Surrogate-model predictions

crystal; space group; system; method; result
monoclinic HfO2; -; K interstitial next to F at an interstitial site; estimated HSE06; binding energy of the pair in charge state 0 0.68 eV
4H-SiC; -; La substituting for C next to one C atom in an interstitial position; ML-HSE06; stabilization energy of the pair in La_C(-1) + C_i(0) → La_C–C_i(-1) 1.44 eV
α-Al2O3; -; Sr on Al's site next to interstitial Co; estimated HSE06; pair binding energy (Sr_Al(-1) + Co_i(-1) → Sr_Al–Co_i(-2)) 0.15 eV
beta-Ga2O3; C2/m; nearest-neighbor pair of substitutional W on the Ga sublattice and substitutional Mo on the Ga sublattice; estimated HSE06; binding energy with the Fermi level at the host's own trapped hole's level -3.87 eV